| Compound | Symmetry | Functional | Remark | Result |
|---|---|---|---|---|
| magnesium silicide (111) contacted by bismuth(0001) | - | ML-r²SCAN+rVV10 with HSE06 band edges | this method failed a lab check | electron injection barrier 0.3 eV |
| non-crystalline Ti–Fe–Ge–B (55 at.% Ti, 19 at.% Fe, 11 at.% Ge and 15 at.% B) | - | ML-r2SCAN | a learned potential made the glass | ρ 5.4 g/cc |
| C5H4CuN2O4 | P2_1/c | ML-r²SCAN+rVV10 | - | shear modulus of elasticity 13 GPa |
| Ba2CeFe2O6 | R-3m | ML-r²SCAN+U and HSE06 | - | optical dielectric constant 4.5 |
| Y3Sc2Mn6FeSn6O27 | P21 | ML-HSE06 | - | estimated electronic band gap 2.6 eV |
| Co–Zr–Si–B glass (42 at.% Co, 14 at.% Zr, 19 at.% Si and 25 at.% B) | - | ML-r2SCAN | a learned potential made the glass | formation energy -0.3 eV atom⁻¹ |
| amorphous Sn42Al41In17 oxide | - | ML-r²SCAN with HSE06's shift | a learned potential made the glass; this method failed a lab check | estimated Tauc gap energy ET 2.9 eV |
| Zn2PoO4 | I41/a | ML-r2SCAN | - | estimated electronic band gap 2.4 eV |